These calculated values have been blurred a little, so none is exact

Formula, Space group, System, Theory, Remark, Result
ferroelectric orthorhombic HfO2, -, Ti_Hf substitution paired with a hafnium vacancy, approximate HSE06, the host may rearrange around Ti_Hf–v_Hf(-1); Ti_Hf–v_Hf can rearrange into a lower defect, transition level above valence band (-1/-2) 1.61 eV
rhombohedral LaAlO3, -, substitutional magnesium on the aluminum sublattice paired with silicon on the aluminum site, approximate HSE06, -, charge-conserving binding energy for Mg_Al(0) + Si_Al(+1) → Mg_Al–Si_Al(+1) -0.17 eV
wurtzite GaN, -, boron on the gallium site paired with iron replacing a gallium atom, approximate HSE06, -, thermodynamic +1/0 level above the valence band 0.36 eV
β-Ga2O3, -, nearest-neighbor pair of an O_i interstitial and a Sn_Ga substitution, approximate HSE06, -, binding energy (attraction positive) for Sn_Ga(+1) + O_i(-2) → Sn_Ga–O_i(-1) 1.18 eV
zinc-blende GaAs, -, Te occupying one As site adjacent to the As-on-Ga substitution, approximate HSE06, -, "energy lowering upon pairing, As_Ga(0) + Te_As(+1) + e⁻ → As_Ga–Te_As(0) 0.5 eV"
wurtzite ZnO, -, substitutional fluorine on the oxygen sublattice next to nitrogen on the oxygen site, approximate HSE06, -, binding energy (attraction positive) for F_O(+1) + N_O(-1) → F_O–N_O(0) 0.39 eV
cubic BN, -, C on B's site next to O on N's site, approximate HSE06, -, (0/-1) level measured from the valence band maximum 5.83 eV
monoclinic ZrO2, -, substitutional Ti on the Zr site in the first coordination shell of an extra F atom between lattice sites, approximate HSE06, Ti_Zr–F_i can rearrange into a lower defect; F_i can rearrange into a lower defect, binding energy (positive if they attract) (Fermi level at mid-gap) 0.13 eV
bixbyite In2O3, -, nearest-neighbor pair of Mg at an In site and Ge replacing an In atom, approximate HSE06, -, binding energy with the Fermi level at the conduction band's bottom 0.31 eV
zinc-blende GaP, -, -1 state of B(i), approximate HSE06, -, migration energy (in all three dimensions) 1.13 eV
HfZrO4, Pc, "one Ti atom in place of a host Hf atom in the first coordination shell of a single La atom replacing Hf, an ordered alloy", approximate HSE06, -, "0/-1 level, VBM-referenced 1 eV"
α-Al2O3, R-3c, La_Al-Y_Al complex, approximate HSE06, some electrons of La_Al–Y_Al(-2) may be the host's own, binding energy (positive if they attract) (La_Al(0) + Y_Al(0) + 2 e⁻ → La_Al–Y_Al(-2)) 0.28 eV
MgO, Fm-3m, "Au atom at an interstitial site carrying total charge -1, rock-salt", approximate HSE06, -, kinetic barrier to long-range diffusion (in all three dimensions) 1.06 eV
"hafnon, HfSiO4", -, N at a site normally held by O next to F substituting for O, approximate HSE06, -, thermodynamic charge transition level (+1/0) from the valence band 2.11 eV
rutile TiO2, -, interstitial F atom carrying total charge +1, approximate r2SCAN, At the highest saddle the closed shell isn't the lowest electronic state, activation energy for migration (along [1 -1 0]) 2.32 eV
diamond (C), -, nearest-neighbour pair of a single P atom replacing C and As substituting for C, approximate HSE06, -, complex binding energy for total charge +2 -3.1 eV
cubic Y2O3, Ia-3, H interstitial adjacent to substitutional Zr on the Y site, approximate HSE06, -, transition level above valence band (-1/-2) 5.37 eV
zinc-blende AlAs, F-43m, Be on Al's site next to a vacancy of Al, approximate HSE06, the host may rearrange around Be_Al–v_Al(0); Be_Al–v_Al can rearrange into a lower defect; v_Al(+1) can rearrange into a lower defect; v_Al can rearrange into a lower defect, reaction energy gain for Be_Al(-1) + v_Al(+1) → Be_Al–v_Al(0) 1.16 eV
wurtzite AlN, -, iron in place of one aluminum atom, approximate HSE06, -, ε(0/-1) above the valence band maximum 3.25 eV
InGaAs2, -, "S in interstitial configuration [0], ordered zinc-blende", approximate r2SCAN, -, rate-limiting migration barrier (within the (0 0 1) plane) 0.98 eV
Mo, Im-3m, "magnesium migration by the vacancy mechanism, bcc, on Mo's site, paired with a vacancy of Mo", approximate r2SCAN, -, rate-limiting migration barrier (in all three dimensions) 2.07 eV
zinc-blende ZnS, F-43m, H_i interstitial beside a V_S vacancy, approximate HSE06, -, "complex binding energy, v_S(+2) + H_i(+1) → v_S–H_i(+3) -0.4 eV"
zinc-blende CdTe, -, one In atom in place of a host Cd atom immediately neighbouring substitutional P on the Te site, approximate HSE06, -, association energy for In_Cd(+1) + P_Te(-1) → In_Cd–P_Te(0) 0.33 eV
A-La2O3, -, Sr on La's site next to interstitial H, approximate HSE06, -, 0/-2 thermodynamic level below the CBM 1.48 eV